Estimated by a model fitted to DFT

Formula	Symmetry	System	Theory	E_bind (energy released on pairing) for (La_Hf–Te_O)^••• from La_Hf′ + Te_O^•••• [eV]
HfO2	Pca21	La on Hf's site next to Te on O's site	ML-estimated hybrid DFT (HSE06)	1.35